{"compound": "Dy1 Li1 Pb1 Te3", "space_group": "Cmcm", "system": "interstitial Li (Li_{i}) diffusion, ion charge: 1, path: the easiest", "method": "ML-HSE06 on a learned potential's paths", "migration barrier [eV]": 0.40}
{"compound": "amorphous La56Y33Zn11 oxide", "method": "ML-r²SCAN+rVV10", "remark": "a learned potential made the glass", "density [g cm⁻³]": 5.83}
{"compound": "C2/m Zn2V2O7(110) on P63/mmc GaS(0001)", "method": "ML-r²SCAN+rVV10 with HSE06 band edges", "valence band offset ΔEv (positive if lower in the substrate) [eV]": -2.22}
{"compound": "cubic Nb3Pt(111)/hexagonal CdSe(0001)A", "method": "ML-r²SCAN+rVV10", "remark": "this method failed a lab check", "work of interfacial separation [J/m2]": 2.38}
{"compound": "Ge1 La1 Ni2", "space_group": "Pnma", "method": "ML-DFT-PBEsol", "B0 [GPa]": 112}
{"compound": "trigonal SrZn2P2(10-11) on cubic SrTe(100)", "method": "ML-r²SCAN+rVV10 with HSE06 band edges", "valence band offset ΔEv (positive if lower in the substrate) [eV]": 0.76}
{"compound": "La2 Ni1 (023)", "space_group": "Cmcm", "method": "ML-DFT (r2SCAN)", "work function Φ [eV]": 2.70}
{"compound": "Zr5Te4 deposited on ZnO(0001)", "method": "ML-DFT (r2SCAN)", "interfacial energy [J/m2]": -2.72}